- CRuO4 (C2/m): ML-r²SCAN+U mean sound velocity v_m 3.8 km s⁻¹